Rough figures, taken from calculations and perturbed at random.

Checked the approximate DFT-r2SCAN partition energy (inside Si0.75Ge0.25 less inside Si) for an interfacial Pb_Ge or Pb_Si defect in the Si0.75Ge0.25/Si(110) heterostructure (1.19×10¹⁴ per cm²) (remark: the alloy is an ordered stand-in) and got about 0.0 eV.
The approximate DFT-r2SCAN functional places the partition energy (inside AlAs less inside GaAs) for P in place of As at the interface of AlAs on GaAs(001) (1.56×10¹⁴ per cm²) at -0.1 eV.
Approximate DFT-HSE06 | S_Ge or S_Si at the interface between Si and the Si0.75Ge0.25(001) substrate (1.66×10¹⁴ per cm²) (remark: the alloy is an ordered stand-in) | partition energy (inside Si less inside Si0.75Ge0.25) | about 0.0 eV
Result for substitutional Ge on the Al or Ga site at the Al0.5Ga0.5As/GaAs(001) heterointerface (1.56×10¹⁴ per cm²), approximate DFT-r2SCAN level, partition energy (inside Al0.5Ga0.5As less inside GaAs): about -0.14 eV.
Using approximate DFT-HSE06, we find that the partition energy (inside Si0.5Ge0.5 less inside Ge) for substitutional Se on Ge or Si sites at the Si0.5Ge0.5/Ge(001) interface (1.55×10¹⁴ per cm²) (remark: the alloy is an ordered stand-in) is about -0.24 eV.
Turning to an interfacial Bi_Ge or Bi_Si defect in the Si0.75Ge0.25/Si(110) heterostructure (1.19×10¹⁴ per cm²) (remark: the alloy is an ordered stand-in), the approximate DFT-r2SCAN partition energy (inside Si0.75Ge0.25 less inside Si) amounts to about 0.01 eV.
In approximate DFT-r2SCAN, the partition energy (inside Si0.75Ge0.25 less inside Si) associated with an interfacial Se_Ge or Se_Si defect in the Si0.75Ge0.25/Si(001) heterostructure (1.69×10¹⁴ per cm²) (remark: the alloy is an ordered stand-in) is 0.03 eV.
For reference, the approximate DFT-HSE06 partition energy (inside Si0.75Ge0.25 less inside Si) for the copper interstitial defect at the interface formed by Si0.75Ge0.25 on the (001) face of silicon (1.69×10¹⁴ per cm²) (remark: the alloy is an ordered stand-in) is -0.09 eV.
Going by approximate DFT-HSE06, the partition energy (inside Ge less inside Si) for the Ge/Si(001) heterojunction with Tl on an interfacial Ge or Si site (1.69×10¹⁴ per cm²) should be -0.7 eV.
Modelling substitutional Bi on the As site at the Al0.5Ga0.5As/GaAs(001) interface (1.56×10¹⁴ per cm²) with approximate DFT-HSE06, one finds that the partition energy (inside Al0.5Ga0.5As less inside GaAs) is about 0.2 eV.
The predicted partition energy (inside In0.25Ga0.75N less inside GaN) for As in place of N at the interface of In0.25Ga0.75N on GaN(0001) (2.85×10¹⁴ per cm²), using approximate DFT-HSE06, is about -0.39 eV.
